Output of a DFT surrogate (not simulated directly)

glassy Si₀.₅₁Sr₀.₃₇Mg₀.₁₂O₁.₅₁ by ML-r2SCAN meta-GGA (remark: a learned potential made the glass) → formation energy -3.11 eV per atom
ScRu/Si(100) interface, with segregated Sn by ML-r²SCAN with HSE06 band edges (remark: this method failed a lab check) → n-type barrier height 0.29 eV
Pd5InP (P4/mmm) by ML-r2SCAN meta-GGA → rigidity modulus 64 GPa
Cu3Cd (Pm-3m) by ML-r²SCAN, from the Fermi surface → ⟨ħω_p⟩ 8.82 eV
hexagonal chromium zinc nitride Cr₂ZnN (P6₃/mmc, No. 194) by ML-r²SCAN, quasi-harmonic to first order → r²SCAN orientation-averaged coefficient of linear thermal expansion at 300 K 11.3 10⁻⁶/K
glassy Ge₀.₄₅Y₀.₂₈Si₀.₁₈La₀.₀₉O₁.₈₁ by an ML model of a learned potential → ρ 4.14 g/cc
tetragonal SrPd₂AlCu intermetallic (P4/nmm, No. 129) by ML-r2SCAN meta-GGA → plasma energy ħω_p 4.72 eV
tetragonal yttrium gallium nitride Y₆GaN₆ (P4/nmm, No. 129) by ML-r2SCAN meta-GGA → formation energy from the elements -1.76 eV per atom